Learned estimates of DFT results

Within ML-r2SCAN, against HSE06's band edges, interstitial nitrogen (N$_{\mathrm{i}}$) in ZrTe$_{2}$O$_{8}$ (P2, #3) is found to have a trap depth of the deepest defect level, relative to the nearest band edge of 1.74 eV.